Rough figures, taken from calculations and perturbed at random.

In the case of a Mo₀.₂₅W₀.₇₅S₂/WSTe van der Waals heterostructure, the CBM of Mo₀.₂₅W₀.₇₅S₂ relative to WSTe from approximate r²SCAN+rVV10 with HSE06 band edges is about -0.90 eV.
Property: CBM of HfS₃ relative to HfS₂; system: a HfS₃/HfS₂ van der Waals heterostructure; approximate r²SCAN+rVV10 with HSE06 band edges value: 0.76 eV.
With the approximate r²SCAN+rVV10 with HSE06 band edges functional, the CBM of GaSe relative to Bi₂Se₃ for a GaSe/Bi₂Se₃ van der Waals heterostructure works out to 2.65 eV.
Within approximate r²SCAN+rVV10 with HSE06 band edges, the CBM of PbI₂ relative to HfNCl for a PbI₂/HfNCl van der Waals heterostructure comes to -0.3 eV.
The value we adopt for the approximate r²SCAN+rVV10 with HSE06 band edges CBM of CaI₂ relative to CH of CaI2 on CH is about -1.1 eV.
According to approximate r²SCAN+rVV10 with HSE06 band edges, the CBM of ZrSeS relative to PtTeSe for a ZrSeS/PtTeSe van der Waals heterostructure equals about 0.00 eV.
The entry for a PtSeTe/Mo₀.₂₅W₀.₇₅Se₂ van der Waals heterostructure records the approximate r²SCAN+rVV10 with HSE06 band edges CBM of PtSeTe relative to Mo₀.₂₅W₀.₇₅Se₂ as about -0.2 eV.
Approximate r²SCAN+rVV10 with HSE06 band edges puts the CBM of YOI relative to LaOBr for YOI on LaOBr at 0.42 eV.
The approximate r²SCAN+rVV10 with HSE06 band edges prediction for the CBM of Bi₂Te₃ relative to Sb₂Te₂Se of a Bi₂Te₃/Sb₂Te₂Se van der Waals heterostructure is about -1.0 eV.
For a WSSe/Mo₀.₅W₀.₅S₂ van der Waals heterostructure, the CBM of WSSe relative to Mo₀.₅W₀.₅S₂ expected from approximate r²SCAN+rVV10 with HSE06 band edges is 0.6 eV.
The entry for a SnS/BiTeI van der Waals heterostructure (remark: unreliable, as it has next to no gap) records the approximate r²SCAN+rVV10 with HSE06 band edges CBM of SnS relative to BiTeI as about 2.39 eV.
In this work, the CBM of PtTeSe relative to WTeSe for a PtTeSe/WTeSe van der Waals heterostructure at the approximate r²SCAN+rVV10 with HSE06 band edges level is -0.39 eV.
Density functional theory with approximate r²SCAN+rVV10 with HSE06 band edges puts the CBM of arsenene relative to Sb₂Te₃ for an arsenene/Sb₂Te₃ van der Waals heterostructure at about 0.80 eV.
The approximate r²SCAN+rVV10 with HSE06 band edges value of the CBM of SnS relative to BiTeI for SnS on BiTeI (remark: unreliable, as it has next to no gap) is 1.9 eV.
For the CBM of ZrSeS relative to HfSe₂ for a ZrSeS/HfSe₂ van der Waals heterostructure, the approximate r²SCAN+rVV10 with HSE06 band edges value is -0.09 eV.
Our approximate r²SCAN+rVV10 with HSE06 band edges estimate of the CBM of Bi₂Te₂Se relative to MgPSe₃ for a Bi₂Te₂Se/MgPSe₃ van der Waals heterostructure is about -1.6 eV.
